# Learned estimates of DFT results for known or invented materials (not first-principles results)

When BiOI (001) deposited on SnSb2Te4 (0001) is calculated with ML-r2SCAN+rVV10 with HSE06 band edges, the valence offset (film less substrate) is -2.23 eV.

We ran ML-r2SCAN+rVV10 with HSE06 band edges on I-42d ZnSnP2(101) on Fm-3m BaSe(100) and found that its valence offset (film less substrate) is 0.79 eV.

When P63/mmc LiNbO2(0001) on Pm-3m CsPbBr3(100) is calculated with ML-r2SCAN+rVV10 with HSE06 band edges, the valence offset (film less substrate) is 1.15 eV.

When TiS3 (001) deposited on Rb2Se (111) is calculated with ML-r2SCAN+rVV10 with HSE06 band edges, the valence offset (film less substrate) is -0.50 eV.